Surrogate-model predictions

Crystal & Symmetry & Case & Method & Remark & Result \\
\hline
monoclinic HfO2 & P21/c & one Y atom in place of a host Hf atom with a single Cu atom replacing Hf as its nearest neighbour & surrogate HSE06 & shallow levels aren't counted & depth of the -1/-2 level below the CBM 4.26 eV \\
monoclinic ZrO2 & P21/c & W-on-Zr substitution and one C atom in an interstitial position side by side & surrogate HSE06 & shallow levels aren't counted & ε(+6/+5) above the valence band maximum 2.12 eV \\
4H-SiC & - & fluorine at a silicon site paired with zinc in place of one carbon atom & ML-HSE06 & shallow levels aren't counted & energy of the +1/0 transition above the valence band top 1.25 eV \\
wurtzite AlN & - & Mg_Al substitutional defect next to La occupying one Al site & estimated HSE06 & - & stabilization energy of the pair in La_Al(0) + Mg_Al(-1) → La_Al–Mg_Al(-1) 0 eV \\
wurtzite GaN & P63mc & Sn at a site normally held by Ga and the Be interstitial side by side & ML-estimated HSE06 & - & binding energy (positive if they attract) (between neutral defects) 0.06 eV \\